Crystal, Space group, Case, Theory, Remark, VBM depth below vacuum [eV]
H15C15SO5, P-1, "(01-1)-oriented surface, from the bulk band edges", ML-r2SCAN+rVV10, -, 5.38
ZrGeO4, P2/c, "(10-1) surface, from the bulk band edges", ML-r2SCAN meta-GGA, -, 7.67
SrZrSi2O7, C2, "(001)-oriented surface, from the bulk band edges", ML-HSE06 hybrid DFT, -, 9.41
Y2Te3, R-3, "(11-20)-oriented surface, from the bulk band edges", ML-HSE06 hybrid DFT, -, 5.47
Hg3BeTe4, I-42m, "(102)-oriented surface, from the bulk band edges", ML-r2SCAN meta-GGA, -, 5.12
LaSnBPbO7, P2_1/m, "(010)-oriented surface, from the bulk band edges", ML-r2SCAN meta-GGA, -, 7.12
Mg3Fe5Mo4O16, P-1, "(112) surface, from the bulk band edges", ML-r2SCAN+U, -, 4.64
BaSrSnS4, Pmmn, "(211)-oriented surface, from the bulk band edges", ML-r2SCAN+rVV10, -, 5.66
Gd2AlSbO7, Imma, "(015)-oriented surface, from the bulk band edges", ML-HSE06 hybrid DFT, -, 7.15
MnSc2O4, R-3m, "(10-11)-oriented surface, from the bulk band edges", ML-HSE06 hybrid DFT, -, 4.88
Ca3SiO5, I4/mcm, "(101)-oriented surface, from the bulk band edges", ML-HSE06 hybrid DFT, -, 6.15
RbLiTiO3, C2/c, "(10-1) surface, from the bulk band edges", ML-r2SCAN meta-GGA, -, 5.40
CuP2, P2_1/c, "(10-1)-oriented surface, from the bulk band edges", ML-r2SCAN meta-GGA, -, 5.02
LiSr2NH2, Pnma, "(210) surface, from the bulk band edges", ML-HSE06 hybrid DFT, -, 3.59
Ni3VO5, R-3m, "(0001) surface, from the bulk band edges", ML-r2SCAN meta-GGA, -, 4.49
Ti5Ga6Co3O21, Immm, "(017)-oriented surface, from the bulk band edges", ML-r2SCAN meta-GGA, -, 4.65
CaAs2Se4, C2/c, "(100) surface, from the bulk band edges", ML-r2SCAN meta-GGA, -, 5.31
AgScO2, Pna2_1, "(010)-oriented surface, from the bulk band edges", ML-r2SCAN meta-GGA, -, 5.75
MgGeN2, Pna21, "(110) surface, from the bulk band edges", ML-r2SCAN meta-GGA, -, 5.67
SrCoRuO6, P312, "(11-22)-oriented surface, from the bulk band edges", ML-HSE06 hybrid DFT, -, 6.88
SrTeO4, P2_1/c, "(100)-oriented surface, from the bulk band edges", ML-r2SCAN meta-GGA, -, 5.66
ZnRhF5, C2/c, "(100) surface, from the bulk band edges", ML-r2SCAN meta-GGA, -, 7.39
GeMn2(AsO4)2(OH)2, C2/m, "(001) surface, from the bulk band edges", ML-r2SCAN+U, -, 6.52
Ba2PtPd3O6, Fmmm, "(010)-oriented surface, from the bulk band edges", ML-HSE06 hybrid DFT, -, 2.56
Li3P, Fm-3m, "(111)-oriented surface, from the bulk band edges", ML-HSE06 hybrid DFT, -, 3.14
Y2O(GeN2)2, C2/c, "(20-1)-oriented surface, from the bulk band edges", ML-HSE06 hybrid DFT, -, 5.69
Pm2Mg2AlSbO9, Fm-3m, "(331) surface, from the bulk band edges", ML-HSE06 hybrid DFT, 4f levels left out, 6.91
Sr2SiS4, P2_1/m, "(001)-oriented surface, from the bulk band edges", ML-HSE06 hybrid DFT, -, 4.84
Na2BaCuAlSi3, P2_1/c, "(001)-oriented surface, from the bulk band edges", ML-r2SCAN meta-GGA, -, 2.53
CaHf(AsO4)2, I-4m2, "(332)-oriented surface, from the bulk band edges", ML-r2SCAN meta-GGA, -, 7.59
Ba2Mg6SnAs4P2, P6_3mc, "(10-10)-oriented surface, from the bulk band edges", ML-HSE06 hybrid DFT, -, 3.69
Ra4WN4Cl2, P2_1/m, "(001)-oriented surface, from the bulk band edges", ML-r2SCAN+rVV10, -, 2.79